Predictions of a model fitted to DFT for materials that may not exist (not first-principles results)

Calculations on an O-on-As substitution in ordered ZnSiAs₀.₅P₁.₅ in C2, no. 5 (under the most favorable growth conditions for the defect) with ML-r2SCAN with HSE06 band edges (remark: further charges may be stable) yield a formation energy with Fermi level at valence band top (charge +1) of 1.1 eV.
Calculations on Sr vacancy in SrDy2Si3O10 in P-1 (in the growth that favours it most) with ML-r2SCAN with HSE06 band edges (remark: further charges may be stable) yield a formation energy with Fermi level at valence band top (charge +1) of 3.8 eV.
Calculations on an I-on-O antisite defect in DyLu₂O₄I in P4/mmm, no. 123 (under the most favorable growth conditions for the defect) with ML-r2SCAN with HSE06 band edges (remark: further charges may be stable) yield a formation energy with Fermi level at valence band top (charge +1) of 1.8 eV.
Calculations on an Al-on-Zn substitution in HgZn₂S₃ in Fdd2, no. 43 (under the most favorable growth conditions for the defect) with ML-r2SCAN with HSE06 band edges (remark: further charges may be stable) yield a formation energy with Fermi level at valence band top (charge +1) of -1.3 eV.
With ML-r2SCAN with HSE06 band edges, we obtain for interstitial H in ordered MgSn₀.₅Si₀.₅P₂ in I4̄, no. 82 (under the most favorable growth conditions for the defect) (remark: further charges may be stable) a formation energy with Fermi level at valence band top (charge +1) of 0.3 eV.
With ML-r2SCAN with HSE06 band edges, we obtain for Cl on S's site in HgZnS2 in P-4m2 (in the growth that favours it most) (remark: further charges may be stable) a formation energy with Fermi level at valence band top (charge +1) of -0.6 eV.
With ML-r2SCAN with HSE06 band edges, we obtain for a Li-on-Zn substitution in ZnGeAsP in I2₁2₁2₁, no. 24 (under the most favorable growth conditions for the defect) (remark: further charges may be stable) a formation energy with Fermi level at valence band top (charge +1) of 1.7 eV.
Calculations on a N-on-O substitution in copper gallium oxide (CuGaO₂) in R3̄m, no. 166 (under the most favorable growth conditions for the defect) with ML-r2SCAN with HSE06 band edges (remark: further charges may be stable) yield a formation energy with Fermi level at valence band top (charge +1) of 4.1 eV.
Calculations on a vacant As site in arsenic trisulfide (As₂S₃) in R3̄m, no. 166 (under the most favorable growth conditions for the defect) with ML-r2SCAN+rVV10 with HSE06 band edges (remark: further charges may be stable) yield a formation energy with Fermi level at valence band top (charge +1) of 0.6 eV.
With ML-r2SCAN+rVV10 with HSE06 band edges, we obtain for Mg on Cu's site in LiMgCuGeTe4 in P-1 (in the growth that favours it most) (remark: further charges may be stable) a formation energy with Fermi level at valence band top (charge +1) of -0.2 eV.
Calculations on Cl on O's site in ZnFe2PdO5 in P-1 (in the growth that favours it most) with ML-r2SCAN with HSE06 band edges (remark: further charges may be stable) yield a formation energy with Fermi level at valence band top (charge +1) of 1.0 eV.
Calculations on interstitial O in barium oxide (BaO) in Pbcm, no. 57 (under the most favorable growth conditions for the defect) with ML-r2SCAN+rVV10 with HSE06 band edges (remark: further charges may be stable) yield a formation energy with Fermi level at valence band top (charge +1) of 0.9 eV.